Surrogate-model predictions

| crystal | theory | remark | result |
|---|---|---|---|
| titanium hydride (101) [I4/mmm]/potassium cuprate(III) (110) [Cmcm] | ML-predicted r2SCAN+rVV10 | this method failed a lab check: work of separation | separation work 1.79 J/m^2 |
| Ir3Ge7(110) [Im-3m]/silver(111) [Fm-3m] | ML-predicted r2SCAN+rVV10 | - | separation work 1.91 J/m^2 |
| 4H silicon carbide (0001)A/magnesium chloride (0001) [P-3m1] | ML-predicted r2SCAN+rVV10 | - | separation work 0.23 J/m^2 |
| Ta2AlC(0001) [P63/mmc]/OsAl2(101) [I4/mmm] | ML-predicted r2SCAN+rVV10 | this method failed a lab check: work of separation | separation work 4.43 J/m^2 |
| magnesium(0001)/nickel disilicide (111) (fluorite structure) interface | ML-predicted r2SCAN+rVV10 | this method has passed no lab check, and failed one on pairs that react | ideal work of separation (W_sep) 1.72 J/m^2 |
| indium(101) [I4/mmm]/cesium chloride (110) [Pm-3m] | ML-predicted r2SCAN+rVV10 | this method failed a lab check: work of separation | separation work 0.31 J/m^2 |
| I4/mmm In(110) on I4/mmm OsAl2(001) | ML-predicted r2SCAN+rVV10 | this method failed a lab check: work of separation | separation work 1.59 J/m^2 |
| V2B3(010) [Cmcm]/V3Ge(100) [Pm-3n] | ML-predicted r2SCAN+rVV10 | - | separation work 4.96 J/m^2 |
| nickel monoboride (010) [Cmcm]/Sr3BiN(100) [Pm-3m] | ML-predicted r2SCAN+rVV10 | this method failed a lab check: work of separation | separation work 1.13 J/m^2 |
| lanthanum(110) [Fm-3m]/LaMg3(110) [Fm-3m] | ML-predicted r2SCAN+rVV10 | - | separation work 1.67 J/m^2 |
| ruthenium aluminide (110)/TaN-terminated ditantalum nitride (−12−11) (ε-Fe2N structure) interface | ML-predicted r2SCAN+rVV10 | this method has passed no lab check, and failed one on pairs that react | ideal work of separation (W_sep) 4.39 J/m^2 |
| Nb3Si2(110) [P4/mbm]/zirconium ditelluride (0001) [P-3m1] | ML-predicted r2SCAN+rVV10 | - | separation work 1.49 J/m^2 |
| molybdenum mononitride (10-10) [P63mc]/lanthanum fluorosulfide (001) [P4/nmm] | ML-predicted r2SCAN+rVV10 | this method failed a lab check: work of separation | separation work 1.09 J/m^2 |
| Co2MnGa(100) [Fm-3m]/rubidium germanium iodide (100) [Pm-3m] | ML-predicted r2SCAN+rVV10 | this method failed a lab check: work of separation | separation work 1.57 J/m^2 |
| F-43m CdTe(111)A on Immm CsS(010) | ML-predicted r2SCAN+rVV10 | - | separation work 0.36 J/m^2 |
| nickel germanide (101) [Pnma]/ditellurium pentoxide (100) [P21] | ML-predicted r2SCAN+rVV10 | this method failed a lab check: work of separation | separation work 1.81 J/m^2 |
| indium monotelluride (111) [Fm-3m]/cadmium diphosphide (100) [Pna21] | ML-predicted r2SCAN+rVV10 | this method failed a lab check: work of separation | separation work 0.67 J/m^2 |
| P4/mmm PdHg(110) on P-6m2 LiPd(10-10) | ML-predicted r2SCAN+rVV10 | - | separation work 2.41 J/m^2 |
| cobalt monogermanide (110) [C2/m]/silver aluminum selenide (101) [I-42d] | ML-predicted r2SCAN+rVV10 | this method failed a lab check: work of separation | separation work 1.24 J/m^2 |
| TmTl(110) [Pm-3m]/magnesium(0001) [P63/mmc] | ML-predicted r2SCAN+rVV10 | - | separation work 1.47 J/m^2 |
| gold(111) [Fm-3m]/germanium telluride (100) [Fm-3m] | ML-predicted r2SCAN+rVV10 | this method failed a lab check: work of separation | separation work 1.19 J/m^2 |
| Cu3Al(021) [Pmmn]/Ir2Si(001) [Pnma] | ML-predicted r2SCAN+rVV10 | - | separation work 4.1 J/m^2 |
| iron monoboride (110) [Pnma]/strontium cyanamide (11-20) [R-3m] | ML-predicted r2SCAN+rVV10 | this method failed a lab check: work of separation | separation work 0.84 J/m^2 |
| Ir3Si(001) [I4/mcm]/tungsten(110) [Pm-3n] | ML-predicted r2SCAN+rVV10 | - | separation work 6.02 J/m^2 |
| Pmmn Cu3Sn(001) on P63mc BeO(10-10) | ML-predicted r2SCAN+rVV10 | this method failed a lab check: work of separation | separation work 0.77 J/m^2 |
| NiMnSb(111) [F-43m]/Pd2Ge(10-10) [P-62m] | ML-predicted r2SCAN+rVV10 | - | separation work 3.31 J/m^2 |
| Fm-3m YSb(100) on R-3c Fe2O3(0001) | ML-predicted r2SCAN+rVV10 | this method failed a lab check: work of separation | separation work 2.07 J/m^2 |
| yttrium pyrogermanate (001) [P43212]/potassium bromide (100) [Fm-3m] | ML-predicted r2SCAN+rVV10 | - | separation work 0.59 J/m^2 |
| Pm-3m VIr3(100) on Fm-3m MnS(100) | ML-predicted r2SCAN+rVV10 | this method failed a lab check: work of separation | separation work 2.55 J/m^2 |
| ZrW2(110) [Fd-3m]/titanium aluminide (110) [P4/mmm] | ML-predicted r2SCAN+rVV10 | - | separation work 4.03 J/m^2 |
| Mo5Ge3(110) [I4/mcm]/InSbS3(001) [Pnma] | ML-predicted r2SCAN+rVV10 | this method failed a lab check: work of separation | separation work 1.98 J/m^2 |
| Fd-3m YNi2(111) on I4/mmm In(101) | ML-predicted r2SCAN+rVV10 | - | separation work 2.84 J/m^2 |